iridium (Ir) (space group Fm-3m, cubic), dilute limit of Si doping by ML-DFT (r2SCAN) -> solution energy E_sol (elemental solute reference) -0.4 eV
In(101)/Al-terminated 211 MAX-type Ti2AlC(0001) by ML-r²SCAN+rVV10 (remark: this method failed a lab check) -> work of separation 1.5 J m-2
InGaSb2(100) [P-4m2] [zincblende (110)] grown on CuGaS2(101) [I-42d] by ML-r²SCAN+rVV10 with HSE06 band edges -> ΔEv (InGaSb2 relative to CuGaS2) 0.9 eV
glassy Ta-Te-Se (23 at.% Te and 20 at.% Se, balance Ta) by ML-r²SCAN with HSE06's shift (remark: a learned potential made the glass; this method failed a lab check) -> estimated band gap energy by the Tauc method 2.1 eV